Calculated results with some random noise added

[approximate HSE06] monoclinic HfO2 (P2_1/c), La_Hf–v_O pair: E_bind (isolated defects minus complex) for Fermi level at the conduction band minimum = 0.2 eV
[approximate HSE06] 4H-SiC, Al_Si–N_C pair: E_bind (isolated defects minus complex) for Fermi level at the conduction band minimum = 0.96 eV